Machine-learning estimates for possibly hypothetical materials (not calculations):

Zr15Sn4Te (space group P4/mmm) was studied in ML-r2SCAN meta-GGA, where its max. plasma freq. equals 3.5 eV.